| compound | symmetry | system | functional | remark | result |
|---|---|---|---|---|---|
| P63mc MgTe(10-10) on P4mm BaTiO3(110) | - | - | ML-r²SCAN+rVV10 | this method failed a lab check | ideal work of separation 1.0 J/m² |
| Al8 Cu4 Eu1 | I4/mmm, #139 | (310) facet | ML-r2SCAN | - | vacuum work function 4.1 eV |
| glassy Ge0.59Si0.13P0.06Te0.22 | - | - | ML-r²SCAN+rVV10 | a learned potential made the glass | mass density (ρ) 4.9 g/cm3 |
| glassy Zr0.26P0.25Te0.34S0.15 | - | - | ML-r²SCAN+rVV10 | a learned potential made the glass | mass density (ρ) 4.8 g/cm3 |
| non-crystalline Fe0.54Co0.22B0.24 | - | - | ML-r2SCAN | a learned potential made the glass; the modulus is about 15% above a fully relaxed glass's | Young modulus 187 GPa |
| Ba1 Ga1 O3 Sc1 Sn1 Sr1 | P4/nmm, #129 | (001) facet | ML-r2SCAN | - | vacuum work function 1.3 eV |
| O9 Sr1 Ti4 | Pmmn, #59 | Sr vacancy hopping, ion charge: 2, path: the easiest | ML-HSE06 on a learned potential's paths | - | migration barrier 1.5 eV |
| Ag4 Br4 Ge3 H12 I8 Mn1 P4 | P1, #1 | - | ML-HSE06 with spin-orbit coupling where it matters, averaged at 300 K, over all directions | - | direction-averaged hole mass from HSE06 0.8 m_e |